Neural-network predictions

chalcopyrite MgGeSb2, gallium atom occupying a germanium lattice site | an ML model of the study of a defect (r²SCAN, against HSE06's band edges, with one trapped carrier's self-interaction removed) (remark: further charges may be stable) | E_form (mid-gap Fermi level, growth conditions favoring the defect): 0.04 eV
GaAl3O6 (R3), interstitial Pt | an ML model of the study of a defect (r²SCAN, against HSE06's band edges) (remark: further charges may be stable) | E_form (mid-gap Fermi level, growth conditions favoring the defect): 7.69 eV